Estimated by a model fitted to DFT

Q: What does ML-predicted HSE06 give for the complex formed by nitrogen in an interstitial position and nitrogen in an interstitial position in monoclinic HfO2 (space group P21/c)?
A: The binding energy (positive if they attract) (between neutral defects) is 1.87 eV.

Task: estimate the ML-HSE06 result for the complex formed by potassium in an interstitial position and a tungsten atom occupying a zirconium lattice site in monoclinic ZrO2.
Answer: binding energy (positive if they attract) (W_Zr(0) + K_i(+1) → W_Zr–K_i(+1)) 0.19 eV

Task: estimate the ML-estimated HSE06 result for the complex formed by fluorine in an interstitial position and a copper atom occupying an aluminum lattice site in α-Al2O3 (space group R-3c).
Answer: binding energy (positive if they attract) (Cu_Al(-1) + F_i(-1) → Cu_Al–F_i(-2)) 0.15 eV

Q: What does surrogate HSE06 give for a vacancy of Si next to interstitial vanadium (V, which isn't a vacancy) in 3C-SiC (space group F-43m)?
A: The binding energy (positive if they attract) (Fermi level at the conduction band's bottom) is 4.22 eV.